Machine-learning estimates, not calculations

With ML-r2SCAN+rVV10, we obtain for a film of TaSb2 (20-1) on SrO2 (001) (remark: this method failed a lab check: work of separation) a W_sep of 0.47 J/m².